A fitted model's guesses for materials that may not exist:

According to ML-DD-r2SCANH with spin-orbit coupling, hexagonal BaMoGeN₄ [P6₃] has an estimated bandgap of 3.78 eV.